Ir2ZrIn in I4/mmm by ML-DFT (r2SCAN) (remark: without LO-TO splitting) -> highest Γ-point phonon frequency 213 cm-1
tetragonal C2 Se1 Zr6 in P42/mnm, no. 136 by ML-DFT (r2SCAN) (remark: without LO-TO splitting) -> highest Γ-point phonon frequency 538 cm-1